We used a machine-learned model to estimate what the named method would give for every value below; these are not calculations or measurements. Some random noise has been added.

For the binding energy Eb for neutral defects (positive means attraction) for the Li_i–Fe_Ge center in zincblende SiGe (atomically ordered alloy), the surrogate HSE06 value is 1.8 eV.
The surrogate HSE06 value of the E_bind (neutral pair from neutral constituents, positive means attraction) for an oxygen self-interstitial adjacent to a manganese substitutional on lanthanum (O_i–Mn_La) in A-La2O3 is 1.71 eV.
The surrogate r2SCAN data give the relaxed interfacial work of separation for the Au(001)/B-terminated NbB2(0001) junction incorporating 10.0 atoms of hydrogen per square nanometre (remark: not checked against measurements) as about 0.57 J/m2.
The surrogate HSE06 functional places the Eb for neutral pair from neutral constituents (energy released on pairing) for Na_{Si}-N_{Ge} in zinc-blende Si0.5Ge0.5 (ordered alloy) at 2.9 eV.
For the E_b (energy released on pairing) for neutral pair from neutral constituents for the N–Ru complex (N(i)–Ru(W)) in 2H-WS2, the surrogate HSE06 value is 0.8 eV.
For Ti5Ge3 (Mn5Si3 type) on Ge(001) with boron on a host lattice site at the interface (remark: an idealized interface), surrogate r2SCAN gives the interfacial dopant segregation energy as -0.51 eV.
Method: surrogate r²SCAN+rVV10; property: work of adhesion (energy per area to part the interface into relaxed surfaces, leaving the impurity where the energy is lower); structure: the interface between Cu(111) and MoO3(100) containing 4.6e14 atoms/cm² of nitrogen (remark: this method failed a lab check: a work of adhesion's change between two substrates); value: 0.6 J/m2.
With the surrogate r2SCAN functional, the relaxed separation work (lower of the values for leaving the impurity on the film or on the substrate) for the Cr(110)/Ta2C(01-12) stack with a sheet density of 4.4e14 nitrogen atoms per cm² between the layers (remark: not checked against measurements) works out to 3.82 J/m2.
If surrogate r2SCAN is used for In(101) bonded to Nb-terminated NbB2(0001) with 9.3e14 atoms/cm² of chlorine in between (remark: not checked against measurements), the resulting interfacial work of separation is about 0.1 J/m2.
Checked the surrogate HSE06 Eb (neutral pair from neutral constituents, positive if bound) for the germanium–carbon complex (Ge_Ga–C_P) in GaP and got about 2.0 eV.
Within the surrogate r2SCAN approximation, the segregation energy (energy change on moving the dopant from inside the semiconductor to its most stable interface site) for one hydrogen atom in an interstitial position at the buried interface of Ta5Si3-covered Ge(001) (remark: an idealized interface) takes the value -1.50 eV.
Modelling the Pt(111)/baddeleyite-type ZrO2(001) junction incorporating 1.9 atoms/nm² of carbon (remark: not checked against measurements) with surrogate r2SCAN, one finds that the relaxed adhesion energy (work per area to split the interface, minimized over which surface keeps the impurity) is 0.91 J/m2.
Property: binding energy E<sub>b</sub> (neutral defects, energy cost of separating the pair); system: Hf incorporated on the Ga sublattice next to the Zr interstitial in zinc blende gallium phosphide (F-43m); surrogate HSE06 value: about 0.56 eV.
Within surrogate r²SCAN+rVV10, the relaxed work of separation (impurity left on the energetically preferred surface) for SnO2(100) covered first with chlorine at a coverage of 0.73 ML and then with Au(001) (remark: this method failed a lab check: a work of adhesion's change between two substrates) comes to 0.4 J/m2.
Going by surrogate r2SCAN, the bulk-to-interface transfer energy (dopant energy at the best interface site minus that in the semiconductor) for the Zn_Si substitutional defect in the interfacial region of Ta5B6/Si(110) (remark: an idealized interface) should be about -1.7 eV.
The surrogate HSE06 result for the pair binding energy (neutral pair from neutral constituents, positive = bound) of an As-site vacancy paired with interstitial Nb in cubic BAs (F-43m) is 4.5 eV.
This section concerns Rh(001) bonded to La2SiO5(-101) with a sheet density of 1.1e15 chlorine atoms per cm² in between (remark: this method failed a lab check: a work of adhesion's change between two substrates), whose impurity-modified work of separation in surrogate r²SCAN+rVV10 is 1.04 J/m2.
